Rough figures, taken from calculations and perturbed at random

Within approximate HSE06, Cl in place of one Se atom in 2H-WSe2 (space group P63/mmc) (remark: at or just beyond a band edge in HSE06) is found to have a position of the 0/-1 level above the VBM of 1.42 eV.

Within approximate HSE06, Sr substituting for Zr with the F_O substitutional defect as its nearest neighbour in monoclinic ZrO2 (remark: the host may rearrange around F_O–Sr_Zr(+2); the host may rearrange around F_O–Sr_Zr(+1)) is found to have a transition level above valence band (+2/+1) of 0.37 eV.

A Ge_Al substitution paired with interstitial nitrogen in wurtzite AlN (space group P63mc) was studied in approximate HSE06 (remark: the host may rearrange around Ge_Al–N_i(-4); Ge_Al–N_i(-4) may not be converged), where its position of the -2/-4 level above the VBM equals 5.15 eV.

The nearest-neighbour configuration of a single H interstitial and Ga at a site normally held by Hf in HfZrO4 (space group Pc) (an ordered alloy) was studied in approximate HSE06, where its transition level above valence band (0/-2) equals 4.3 eV.

Arsenic substituting for silicon in quartz (SiO2) (space group P3221) was studied in approximate HSE06, where its location of ε(+1/-1) above the valence band edge equals 4.67 eV.

Within approximate HSE06, the nearest-neighbour pair of the Y_Ca substitutional defect and an extra H atom between lattice sites in CaF2 (space group Fm-3m) (remark: Y_Ca–H_i(+2) is lower with its parts further apart) is found to have a transition level above valence band (+2/0) of 5.46 eV.

An Ag atom occupying a Zn site next to interstitial Li in wurtzite ZnO was studied in approximate HSE06, where its transition level above valence band (+1/0) equals 0.77 eV.

Within approximate HSE06, one F atom in place of a host O atom paired with Sr at a site normally held by Hf at nearest-neighbour distance in polar orthorhombic HfO2 (remark: the host may rearrange around F_O–Sr_Hf(+1)) is found to have a ε(+1/-1) − E_V of 0.57 eV.

Ga occupying one Al site and N at a site normally held by O side by side in θ-Al2O3 was studied in approximate HSE06, where its transition level above valence band (+1/0) equals 1.31 eV.

P on Si's site next to interstitial O in β-Si3N4 was studied in approximate HSE06 (remark: the host may rearrange around P_Si–O_i(-3)), where its thermodynamic charge transition level (-1/-3) from the valence band equals 4.13 eV.

Within approximate HSE06, N occupying one O site adjacent to the Si-on-Ge substitution in alpha-quartz GeO2 is found to have a ε(0/-1) − E_V of 3.75 eV.

Li on the Zn site next to a V_Ga vacancy in InGaZnO4 (space group P2/m) (an ordered alloy) was studied in approximate HSE06 (remark: the host may rearrange around Li_Zn–v_Ga(-1); Li_Zn–v_Ga(-3) can rearrange into a lower defect; Li_Zn–v_Ga can rearrange into a lower defect), where its ε(-1/-3) − E_V equals 1.66 eV.